ML-DFT-HSE06 gives Cs6Li2AgSn3Br15 [P-1] an estimated E_g of 2.80 eV.

ML-DFT-HSE06 gives Rb2La2PuS6 [C2/m] an estimated E_g of 2.10 eV.

ML-DFT-HSE06 predicts that BaRaMnTe3 [I222] has an estimated E_g of 2.23 eV.

ML-evGW0 predicts that Lu2O2(O2) [P-3m1] has an estimated E_g of 6.26 eV.